RbPbAgCl6 in #12 by ML-HSE06 -> estimated band gap 1.35 eV
Fr4ZnSb2Pt in #3 by ML-HSE06 -> estimated band gap 1.04 eV
monoclinic Na2CoSiO4 by ML-HSE06 -> estimated band gap 4.16 eV
CdHgZn2S4 in #121 by ML-HSE06 -> estimated band gap 2.13 eV
Sr20InSb6P9 in Iba2 by ML-HSE06 -> estimated band gap 1.49 eV
FrCoAmS3 in #38 by ML-HSE06 -> estimated band gap 0.67 eV
In7SnO12 in #148 by ML-HSE06 -> estimated band gap 0.00 eV
GeV2S5 in P21/m by ML-HSE06 with spin-orbit coupling -> estimated band gap 1.31 eV
LiSi3Sb3SO10 in #8 by ML-HSE06 -> estimated band gap 3.82 eV
GaRhO3 in #161 by ML-G0W0 with spin-orbit coupling -> estimated band gap 2.52 eV
Rb4Sr3Te5S9 in #11 by ML-HSE06 -> estimated band gap 1.19 eV
Cs3Ca2PaTe6 in #12 by ML-HSE06 with spin-orbit coupling -> estimated band gap 2.09 eV
C13H6F5P in P-62m by ML-HSE06 -> estimated band gap 4.22 eV
YPtAs in #187 by ML-HSE06 -> estimated band gap 0.00 eV
Ni3V2S8 in #12 by ML-HSE06 -> estimated band gap 0.47 eV
Y3Sb5O12 in Pbam by ML-G0W0 with spin-orbit coupling -> estimated band gap 4.16 eV